Surrogate-model predictions

cubic GaSb(110) with a cubic LaAlO₃(110) overlayer / surrogate r²SCAN+rVV10 / ideal work of separation: 0.55 J/m^2
tetragonal Ga₂AsP(112) [zincblende (110)] with a fcc Al(111) overlayer / surrogate r²SCAN+rVV10 (remark: this method failed a lab check: work of separation) / ideal work of separation: 0.98 J/m^2
monoclinic Hf₂Te(001) with a CaCu5-type YCo₅(101̄0) overlayer / surrogate r²SCAN+rVV10 / ideal work of separation: 2.63 J/m^2
tetragonal TaAs(103) with a fcc Pt(100) overlayer / surrogate r²SCAN+rVV10 / ideal work of separation: 3.63 J/m^2
P21/m ZrS3(001) on Pnna BiTaO4(010) / surrogate r²SCAN+rVV10 / ideal work of separation: 0.23 J/m^2
cubic SrHg(110) with a tetragonal CoPt(001) overlayer / surrogate r²SCAN+rVV10 / ideal work of separation: 2.76 J/m^2
loellingite FeAs₂(001) with an orthorhombic Nb₂C(011) overlayer / surrogate r²SCAN+rVV10 (remark: this method failed a lab check: work of separation) / ideal work of separation: 3.49 J/m^2
orthorhombic RuGa₂(001) with an orthorhombic YGe(001) overlayer / surrogate r²SCAN+rVV10 (remark: this method failed a lab check: work of separation) / ideal work of separation: 2.29 J/m^2